{"formula": "hexagonal intermetallic SrAg (0001)", "sg": "P6₃/mmc", "xc": "ML-r²SCAN+rVV10", "work function Φ [eV]": 2.7}